Surrogate-model predictions for materials that may not exist (not simulated directly).

We ran ML-r²SCAN on tetragonal CsKPdH₂ (I4mm) and found that its electronic dielectric constant is 4.7.
We ran ML-r2SCAN+rVV10 on triclinic CaMg₂Mn₂(CN₂)₅ (P1̄) and found that its effective mass of holes is 3 mₑ.